# Surrogate-model predictions for known or invented materials

With ML-DFT-HSE06, we obtain for Mg₁₁ZnO₁₂ in P4/mmm, tetragonal a predicted bandgap energy of 5.60 eV.

Calculations on K2PaPuSe4 in P2/m with ML-DFT-HSE06 yield a predicted bandgap energy of 0.00 eV.

Calculations on WBSe₃ in R3m, rhombohedral with ML-HSE06+D3 yield a predicted bandgap energy of 1.70 eV.

With ML-DFT-HSE06, we obtain for Ce2PtSe4 in P21 a predicted bandgap energy of 0.80 eV.

With ML-DD-r2SCANH with spin-orbit coupling, we obtain for Ba₂La₃Ti₃NbO₁₅ in P3c1, trigonal a predicted bandgap energy of 4.93 eV.

Calculations on TiGeO₃ in R-3, rhombohedral with ML-HSE06+D3 yield a predicted bandgap energy of 1.89 eV.

Calculations on C₁₂H₃₂CuF₂P₄O₄ in P-1, triclinic with ML-DFT-HSE06 yield a predicted bandgap energy of 3.72 eV.

With ML-DFT-HSE06, we obtain for Ti₃Te₇Ir₇Pd₇O₄₆ in Pmmm, orthorhombic a predicted bandgap energy of 0.00 eV.

With ML-DFT-HSE06, we obtain for KNa₂SbCl₆ in R3, rhombohedral a predicted bandgap energy of 4.55 eV.

With ML-DFT-HSE06, we obtain for Li₃Cu₃NiF₁₄ in R3m, rhombohedral a predicted bandgap energy of 2.15 eV.

With ML-DFT-HSE06, we obtain for CaZr₃C₂N₂ in R-3m, rhombohedral a predicted bandgap energy of 0.00 eV.

With ML-G0W0 with spin-orbit coupling, we obtain for Cs3Li2Cu6AgS6 in C2/c a predicted bandgap energy of 2.59 eV.

With ML-DFT-HSE06, we obtain for Sc2SiTe in R-3m a predicted bandgap energy of 0.00 eV.

Calculations on Ce2TeO2 in P-3m1 with ML-DFT-HSE06 yield a predicted bandgap energy of 2.10 eV.

Calculations on TlAg₂GaS₄ in P4mm, tetragonal with ML-DFT-HSE06 yield a predicted bandgap energy of 0.49 eV.

Calculations on AgGe₂TeS₂ in Cmc2₁, orthorhombic with ML-DFT-HSE06 yield a predicted bandgap energy of 0.00 eV.

Calculations on Pd₃Ga₂Ge₄O₁₄ in Cc, monoclinic with ML-DD-r2SCANH with spin-orbit coupling yield a predicted bandgap energy of 3.64 eV.

Calculations on Cs₆Sn₂O₇ in P4₁22, tetragonal with ML-DFT-HSE06 yield a predicted bandgap energy of 3.91 eV.

Calculations on Ba₉Mg₅Cd₆S₂₀ in P-1, triclinic with ML-DFT-HSE06 yield a predicted bandgap energy of 3.23 eV.

With ML-DFT-HSE06, we obtain for Ba₁₈Te₄Pt₃S₃Br₈ in P2/m, monoclinic a predicted bandgap energy of 0.00 eV.

With ML-DFT-HSE06, we obtain for RaGeTeO₆ in P-6c2, hexagonal a predicted bandgap energy of 4.85 eV.

With ML-DFT-HSE06, we obtain for RhTaO₄ in P2/c, monoclinic a predicted bandgap energy of 2.65 eV.

With ML-HSE06 with spin-orbit coupling, we obtain for Rb₃Ag₃As₂ in R-3m, rhombohedral a predicted bandgap energy of 1.80 eV.

With ML-DFT-HSE06, we obtain for ZrGeMoO₆ in P4₂nm, tetragonal a predicted bandgap energy of 1.81 eV.